Machine-learning estimates, not calculations

surrogate r²SCAN+rVV10 run on 3R-CuCrO2(11-20) with a B2 NdZn(111) overlayer (remark: this method failed a lab check: work of separation) finished: work of separation = 2.22 J m⁻²
surrogate r²SCAN+rVV10 run on rhombohedral Bi2GeTe4(0001) with a MAX-phase Zr2InN(0001) overlayer (remark: this method failed a lab check: work of separation) finished: work of separation = 2.34 J m⁻²
surrogate r²SCAN+rVV10 run on C2/m TaAs2(20-1) on P63/mmc Hf2S(10-12) finished: work of separation = 3.66 J m⁻²
surrogate r²SCAN+rVV10 run on C2/m TiO(201) on Pm-3m CuAu3(110) finished: work of separation = 2.68 J m⁻²
surrogate r²SCAN+rVV10 run on I4/mcm Mo2B(101) on Cmce Ga(001) finished: work of separation = 3.48 J m⁻²
surrogate r²SCAN+rVV10 run on orthorhombic RuAs2(101) with a tetragonal CoPt(001) overlayer (remark: this method failed a lab check: work of separation) finished: work of separation = 3.3 J m⁻²
surrogate r²SCAN+rVV10 run on P6/mmm SrAg5(0001) on P63/mmc ScAl3C3(0001) (remark: this method failed a lab check: work of separation) finished: work of separation = 1.49 J m⁻²
surrogate r²SCAN+rVV10 run on cubic CaSe(100) with a tetragonal V8N(100) overlayer (remark: this method failed a lab check: work of separation) finished: work of separation = 1.53 J m⁻²
surrogate r²SCAN+rVV10 run on Mg(0001)/Nb2C(01−11) interface (remark: this method has passed no lab check, and failed one on pairs that react) finished: work of separation = 2.51 J m⁻²
surrogate r²SCAN+rVV10 run on I4/mmm Ba3In2O6(001) on Fm-3m SrO(100) finished: work of separation = 0.5 J m⁻²
surrogate r²SCAN+rVV10 run on tetragonal Ta2Se(001) with an orthorhombic TiSi(210) overlayer finished: work of separation = 0.73 J m⁻²
surrogate r²SCAN+rVV10 run on A15 Nb3Te(111) with a L12 ScRh3(100) overlayer finished: work of separation = 4.86 J m⁻²
surrogate r²SCAN+rVV10 run on Cmce Ga(001) on P63/mmc Mg(0001) finished: work of separation = 1.36 J m⁻²
surrogate r²SCAN+rVV10 run on orthorhombic ZnGeN2(010) with a TiO2(101) [I41/amd] overlayer finished: work of separation = 1.09 J m⁻²
surrogate r²SCAN+rVV10 run on Pnma SrIn2O4(100) on R-3m RbLuO2(0001) finished: work of separation = 1.19 J m⁻²
surrogate r²SCAN+rVV10 run on Fm-3m Ir2P(110) on Pnma SrNbO3(010) finished: work of separation = 2.36 J m⁻²
surrogate r²SCAN+rVV10 run on orthorhombic Ru2Si(100) with an orthorhombic ScGe(010) overlayer finished: work of separation = 4.03 J m⁻²
surrogate r²SCAN+rVV10 run on hexagonal GaN(11-20) with an orthorhombic Y3Ge4(001) overlayer (remark: this method failed a lab check: work of separation) finished: work of separation = 1.82 J m⁻²
surrogate r²SCAN+rVV10 run on tetragonal NbP(001) with a hexagonal TaSi2(10-10) overlayer finished: work of separation = 4.21 J m⁻²
surrogate r²SCAN+rVV10 run on rhombohedral B13C2(0001) with a body-centered cubic Li(110) overlayer finished: work of separation = 3.09 J m⁻²
surrogate r²SCAN+rVV10 run on Pm-3m YPd3(110) on Pnma Cr3C2(001) finished: work of separation = 3.56 J m⁻²
surrogate r²SCAN+rVV10 run on Cu(111)/4H-structured SiC(11−20) interface (remark: this method failed its lab check) finished: work of separation = 2.67 J m⁻²
surrogate r²SCAN+rVV10 run on I4/mmm Y2BiO2(101) on Pm-3m CoAl(110) finished: work of separation = 1.59 J m⁻²
surrogate r²SCAN+rVV10 run on rhombohedral RbSmSe2(10-14) with a tetragonal CuMnAs(001) overlayer (remark: this method failed a lab check: work of separation) finished: work of separation = 1.04 J m⁻²